Estimates for ideal, clean interfaces

compound & theory & remark & work of separation [J m-2] \\
\hline
PrCd(100) (Pm-3m)/ZnO(11-20) (P6_3mc) junction & ML-predicted r²SCAN+rVV10 & this method failed a lab check: work of separation & 2.72 \\
Bi(01-12) (R-3m)/Zn2PN3(100) (Cmc2_1) junction & ML-predicted r²SCAN+rVV10 & this method failed a lab check: work of separation & 0.53 \\
Ti3Ge(101) (I-4)/RbLuO2(0001) (R-3m) junction & ML-predicted r²SCAN+rVV10 & this method failed a lab check: work of separation & 0.43 \\
AlB2(0001) (P6/mmm)/PtSn2(111) (Fm-3m) junction & ML-predicted r²SCAN+rVV10 & - & 1.18 \\
I4/mmm Sr3Ti2O7(001) on Cmc21 Bi2SiO5(100) & ML-predicted r²SCAN+rVV10 & - & 1.44 \\
Nb5Ge3(110) (I4/mcm)/Ni3C(01-12) (R-3c) junction & ML-predicted r²SCAN+rVV10 & - & 4.46 \\
BaMoO4(001) (I4_1/a)/MgS(100) (Fm-3m) junction & ML-predicted r²SCAN+rVV10 & - & 0.63 \\
CuSe2(010) (Pnnm)/PtIn2(110) (Fm-3m) junction & ML-predicted r²SCAN+rVV10 & - & 1.3 \\
Ir2P(100) (Fm-3m)/TlBr(110) (Pm-3m) junction & ML-predicted r²SCAN+rVV10 & this method failed a lab check: work of separation & 1.29 \\
P21/m TaS3(10-2) on Fdd2 TiP2S6(110) & ML-predicted r²SCAN+rVV10 & this method failed a lab check: work of separation & 0.34 \\
La(100) (Fm-3m)/Sr3V2O8(01-12) (R-3m) junction & ML-predicted r²SCAN+rVV10 & this method failed a lab check: work of separation & 1.18 \\
Fd-3m SrPd2(100) on Fd-3m LaMg2(100) & ML-predicted r²SCAN+rVV10 & - & 2.48 \\
V8N(110) (P4_2/mnm)/CuBr(110) (F-43m) junction & ML-predicted r²SCAN+rVV10 & this method failed a lab check: work of separation & 2.24 \\
MoO2(001) (P4_2/mnm)/W2B(001) (I4/mcm) junction & ML-predicted r²SCAN+rVV10 & - & 3.69 \\
CdSe(11-20) (P6_3mc)/AcCl3(10-10) (P6_3/m) junction & ML-predicted r²SCAN+rVV10 & - & 0.27 \\
Pnma PtSi(100) on P63/mmc Ti2GaN(0001) & ML-predicted r²SCAN+rVV10 & - & 4.44 \\
Ni3N(0001) (P6_322)/Sb2S3(100) (Pnma) junction & ML-predicted r²SCAN+rVV10 & this method failed a lab check: work of separation & 2.15 \\
I-43d Y2C3(110) on Fm-3m YN(100) & ML-predicted r²SCAN+rVV10 & this method failed a lab check: work of separation & 1.67 \\
Pm-3m MgAu(110) on Fd-3m YPt2(110) & ML-predicted r²SCAN+rVV10 & - & 2.34 \\
MgV2O6(001) (C2/m)/GeO2(101) (P4_2/mnm) junction & ML-predicted r²SCAN+rVV10 & - & 1.52 \\
Zr5Al3C(0001) (P6_3/mcm)/LaCu2(10-11) (P6/mmm) junction & ML-predicted r²SCAN+rVV10 & - & 2.86 \\
V3B4(110) (Immm)/PbS(100) (Fm-3m) junction & ML-predicted r²SCAN+rVV10 & this method failed a lab check: work of separation & 1.71 \\
Fm-3m Fe3Al(110) on Fm-3m NaCl(100) & ML-predicted r²SCAN+rVV10 & this method failed a lab check: work of separation & 0.49 \\
TiRu(110) (Pm-3m)/RbLaS2(10-11) (R-3m) junction & ML-predicted r²SCAN+rVV10 & this method failed a lab check: work of separation & 1.4 \\